Al1.8Ti0.2O3 -> ML-estimated refraction index: 1.85
Cd5Na2As4 | ML-estimated refractive index | 3.5
material=Cd2BaH16Br6O8, property=ML-estimated refractive index, value=1.76
The ML-estimated refractive index of V3H5O10 has a value of 2.1.